Surrogate-model predictions

Formula, Space group, System, Functional, Result
rhombohedral LaAlO3, -, Ca on Al's site next to N on O's site, surrogate HSE06, complex binding energy for total charge +4 1.3 eV
β-Ga2O3, C2/m, Li_i defect directly beside a single Ga vacancy, surrogate HSE06, neutral binding energy 4.49 eV
zinc-blende SiGe, -, "vacancy on the Ge site beside Al replacing a Si atom, an ordered alloy", estimated HSE06, binding energy (positive if they attract) (Fermi level at mid-gap) 0.78 eV
C, Fd-3m, B on C's site next to interstitial Cu, ML-HSE06, neutral binding energy 5.08 eV
3C-SiC, -, complex of boron substituting for carbon and gallium on the carbon site, ML-predicted HSE06, equilibrium binding energy at the valence band's top 1.05 eV
corundum (Al2O3), -, single Sn atom replacing Al adjacent to the Zn_Al substitutional defect, ML-HSE06, binding energy with pair and constituents neutral 5.56 eV
wurtzite GaN, -, complex of interstitial O and interstitial O, ML-HSE06, defect-pair binding energy for O_i(-2) + O_i(0) → O_i–O_i(-2) 1.1 eV
monoclinic HfO2, -, Mg_Hf substitutional defect with As at a site normally held by Hf as its nearest neighbour, surrogate HSE06, binding energy for E_F pinned at the conduction band's bottom -0.9 eV
c-Si, -, copper atom at an interstitial site beside palladium in place of one silicon atom, ML-HSE06, pair binding energy at total charge -1 1.05 eV
wurtzite ZnO, -, Be_Zn-Mo_Zn pair, ML-estimated HSE06, neutral-state association energy 0.13 eV
c-BN, -, C on B's site next to Sr on B's site, ML-estimated HSE06, reaction energy gain for C_B(+1) + Sr_B(-1) → C_B–Sr_B(0) 1.36 eV
2H-WSe2, P63/mmc, Ti-on-W substitution next to S substituting for Se, ML-predicted HSE06, "energy lowering upon pairing, S_Se(0) + Ti_W(-1) → S_Se–Ti_W(-1) 0.15 eV"
"zircon, ZrSiO4", -, nearest-neighbor pair of tantalum in place of one silicon atom and a lithium atom occupying a zirconium site, surrogate HSE06, binding energy (positive if they attract) (Li_Zr(-3) + Ta_Si(+1) → Li_Zr–Ta_Si(-2)) 1.51 eV
rutile SnO2, P42/mnm, N at an O site beside a La_Sn substitution, ML-predicted HSE06, association energy for La_Sn(-1) + N_O(0) → La_Sn–N_O(-1) -0.2 eV
hexagonal La2O3, -, O at an interstitial site and an interstitial Na atom on neighbouring sites, estimated HSE06, fixed-charge binding energy for Na_i(+1) + O_i(-2) → Na_i–O_i(-1) 0.69 eV
MgO, Fm-3m, Li occupying one Mg site immediately neighbouring Zr on the Mg sublattice, estimated HSE06, stabilization energy of the pair in Li_Mg(-1) + Zr_Mg(+2) → Li_Mg–Zr_Mg(+1) 1.01 eV